Machine-learning estimates, not calculations

## zincblende gallium phosphide, nitrogen-fluorine pair (N(P)–F(i))
estimated DFT-HSE06 results
binding energy (positive if they attract) (N_P(0) + F_i(-1) → N_P–F_i(-1)): 0.31 eV

## HZO (HfZrO4) (Pc, monoclinic), indium-nitrogen pair (In(Zr)–N(i)), an ordered alloy
ML-estimated DFT-HSE06 results
binding energy (positive if they attract) (between neutral defects): 2.28 eV

## h-boron nitride, carbon-calcium pair (C(B)–Ca(B))
ML-estimated DFT-HSE06 results
remark: shallow levels aren't counted
transition level above valence band (-1/-2): 5.51 eV

## diamond cubic silicon, chlorine-nickel pair (Cl(i)–Ni(i))
ML-estimated DFT-HSE06 results
binding energy (positive if they attract) (Cl_i(+1) + Ni_i(0) → Cl_i–Ni_i(+1)): 0.27 eV